Estimates from a network trained on simulations for materials that may not exist

Compound & Space group & Functional & Hole eff. mass (ab plane) [m_0] \\
\hline
Y$_2$CBrF & P3m1, #156 & ML-r2SCAN+rVV10 & 1.9 \\
Fr2AgTlCl6 & I4/mmm & ML-r2SCAN+rVV10 & 0.5 \\
Nb$_3$P$_6$TcO$_{24}$ & R3, #146 & ML-r2SCAN & 27 \\
Gd$_4$Se$_3$SF$_4$ & P-6m2, #187 & ML-r2SCAN & 1.0 \\
iron thallium fluoride (FeTl$_2$F$_9$) & P-3m1, #164 & ML-r2SCAN+U & 2.5 \\
Na$_2$ICl & P4$_3$2$_1$2, #96 & ML-r2SCAN+rVV10 & 2.0 \\
NbO(AsO4) & P4/n & ML-r2SCAN & 4 \\
NaNpO2(CO3) & P63/mmc & ML-r2SCAN & 33 \\